Properties predicted by machine learning for known or invented materials (not first-principles results).

[ML-r²SCAN+rVV10 with HSE06 band edges] F-43m GaN(110) covered by P6_3/mmc InGaO3(11-20): valence band discontinuity ΔEv (positive if higher in the film) = -1.32 eV
[ML-hybrid DFT (HSE06)] Sr2LaMn2O7 in I4/mmm, No. 139: predicted Eg = 0.00 eV
[ML-r²SCAN+U] SrLa3Ti4O12 in Pm, No. 6: effective mass (holes) = 3.3 mₑ
[ML-DFT (r2SCAN)] Sr2YBiO6 in Pn-3, No. 201: CBM effective mass = 0.59 mₑ
[ML-DFT (r2SCAN)] AlGaAs2O8 in Pbcn, No. 60, temperature: 300: isotope-pure κph at T = 300 K, averaged over directions (BTE, r2SCAN) = 11.0 W/(m·K)
[ML-DFT (r2SCAN)] CaWO4 in P4/nbm, No. 125, at 300 K: κ_lat without phonon-isotope scattering = 3.14 W/(m·K)
[ML-DFT (r2SCAN)] Al3Sc in contact with a-ZrO2 (remark: a learned potential made the glass; this method failed a lab check): effective workfunction Φ_eff = 3.70 eV
[ML-r²SCAN+rVV10 with HSE06 band edges] P63/mmc InGaO3(0001) on P-3m1 CaMg2Bi2(0001): valence band discontinuity ΔEv (positive if higher in the film) = -4.25 eV
[ML-r²SCAN+rVV10] C9H16N2O7S in P2_1, No. 4: CBM effective mass = 8.8 mₑ
[ML-hybrid DFT (HSE06)] TmMoO4F in C2/m, No. 12, H in an interstitial position (remark: further charges may be stable; 4f levels left out): charge-state transition level (-/0) referenced to the VBM = 5.00 eV
[an ML model of the study of adsorption in HSE06+D4 (starting from r²SCAN's structures)] AgZnTlTe3 in Cm, No. 8, (010)-oriented surface: energy change on chlorine adsorption using the HSE06 hybrid functional with Grimme's D4 dispersion = 0.09 eV
[ML-r²SCAN+rVV10] Rb2ScBiTe4 in P2/m, No. 10: effective mass (holes) = 0.68 mₑ